ML estimates for materials that may not exist.

ML-DFT-r2SCAN predicts that a PtGaSi2(10-14) slab (space group R-3m) has a work function of 4.7 eV.

ML-DFT-r2SCAN predicts that a LaNi3(111) slab (space group Pm-3m) has a work function of 3.0 eV.

ML-DFT-r2SCAN predicts that the (001) surface of Ru3B (space group Cmcm) has a work function of 4.8 eV.

ML-DFT-r2SCAN gives an YGa3Cu5Ge3(151) slab (space group Cmcm) a work function of 4.3 eV.